Machine-learning estimates, not calculations

When the CdCl2(0001)/BeTe(111)B interface is calculated with estimated r2SCAN+rVV10, the work of separation is 0.19 J/m². We ran estimated r2SCAN+rVV10 on the V5Si3(101)/LaRh2(111) interface and found that its work of separation is 3.6 J/m².